Estimated by a model fitted to DFT

[ML-r2SCAN+rVV10] tungsten carbide-type MoC(101̄0)–W(110) interface (remark: this method has passed no lab check, and failed one on pairs that react): work of separation W_sep = 6.11 J/m^2
[ML-r2SCAN+rVV10] TaN(101̄0) (P6̄2m) grown on rhombohedral Bi(0001): work of separation W_sep = 1.52 J/m^2
[ML-r2SCAN+rVV10] Im-3m Li(110) on P63/mmc Ru(10-11): work of separation W_sep = 2.72 J/m^2
[ML-r2SCAN+rVV10] P-6m2 MoP(10-11) on Pnnm CuSe2(010): work of separation W_sep = 1.93 J/m^2
[ML-r2SCAN+rVV10] Aem2 Ta3S2(010) on Fdd2 Y3Ge5(011): work of separation W_sep = 0.83 J/m^2
[ML-r2SCAN+rVV10] R-3c AlF3(10-11) on Pnma SrCO3(100): work of separation W_sep = 1.33 J/m^2
[ML-r2SCAN+rVV10] orthorhombic Fe₃Al₂Si₄(010) grown on tetragonal AgInS₂(101) (remark: this method failed a lab check: work of separation): work of separation W_sep = 1.86 J/m^2
[ML-r2SCAN+rVV10] monoclinic Ta₂Te₃(201̄) grown on orthorhombic TaB(010): work of separation W_sep = 1.98 J/m^2
[ML-r2SCAN+rVV10] TiAl-terminated antiperovskite-type Ti₃AlN(111)–Rh(001) interface (remark: this method has passed no lab check, and failed one on pairs that react): work of separation W_sep = 6.14 J/m^2
[ML-r2SCAN+rVV10] tetragonal CuInTe₂(110) grown on rhombohedral BiAlO₃(112̄0): work of separation W_sep = 0.88 J/m^2
[ML-r2SCAN+rVV10] cubic Rh(110) grown on hexagonal TlInS₂(101̄0) (remark: this method failed a lab check: work of separation): work of separation W_sep = 2.17 J/m^2
[ML-r2SCAN+rVV10] cubic NdMg₂(110) grown on hexagonal TaB₂(101̄1): work of separation W_sep = 2.63 J/m^2